Estimates for ideal, clean interfaces

According to ML-r2SCAN+rVV10, cubic YPt<sub>2</sub>(110) with a monoclinic Pd<sub>5</sub>B<sub>2</sub>(100) overlayer has an ideal work of separation (W<sub>sep</sub>) of 3.15 J/m^2.
According to ML-r2SCAN+rVV10, tetragonal tellurium dioxide (110) with an orthorhombic nickel germanide (001) overlayer (remark: this method failed a lab check: work of separation) has an ideal work of separation (W<sub>sep</sub>) of 0.94 J/m^2.
According to ML-r2SCAN+rVV10, monoclinic hexaindium heptasulfide (001) with a hexagonal beryllium(0001) overlayer (remark: this method failed a lab check: work of separation) has an ideal work of separation (W<sub>sep</sub>) of 1.05 J/m^2.
According to ML-r2SCAN+rVV10, P6/mmm ThNi2(10-10) on R-3m HgIn(01-12) has an ideal work of separation (W<sub>sep</sub>) of 2.65 J/m^2.
At the ML-r2SCAN+rVV10 level, orthorhombic platinum monogermanide (101) with a tetragonal niobium phosphide (001) overlayer shows an ideal work of separation (W<sub>sep</sub>) of 3.74 J/m^2.
At the ML-r2SCAN+rVV10 level, cubic ZrMo<sub>2</sub>(100) with a tetragonal Ir<sub>3</sub>Si(001) overlayer shows an ideal work of separation (W<sub>sep</sub>) of 5.95 J/m^2.
At the ML-r2SCAN+rVV10 level, cubic rhodium(111) with an orthorhombic platinum silicide (011) overlayer shows an ideal work of separation (W<sub>sep</sub>) of 3.72 J/m^2.
According to ML-r2SCAN+rVV10, trigonal Li<sub>2</sub>CeP<sub>2</sub>(0001) with a cubic silver(110) overlayer (remark: this method failed a lab check: work of separation) has an ideal work of separation (W<sub>sep</sub>) of 1.01 J/m^2.
At the ML-r2SCAN+rVV10 level, tetragonal tetrapalladium sulfide (001) with a tetragonal CoPt(100) overlayer shows an ideal work of separation (W<sub>sep</sub>) of 3.92 J/m^2.
At the ML-r2SCAN+rVV10 level, lanthanum(111)/calcium carbonate (10−14) (remark: this method failed a lab check: a work of adhesion's change between two substrates) shows a separation work of 0.84 J/m^2.
At the ML-r2SCAN+rVV10 level, tetragonal BST50(110) [perovskite (100)] with a cubic LaPt<sub>2</sub>(100) overlayer (remark: this method failed a lab check: work of separation) shows an ideal work of separation (W<sub>sep</sub>) of 2.94 J/m^2.
At the ML-r2SCAN+rVV10 level, cubic VTc(100) with a hexagonal zinc(0001) overlayer shows an ideal work of separation (W<sub>sep</sub>) of 3.54 J/m^2.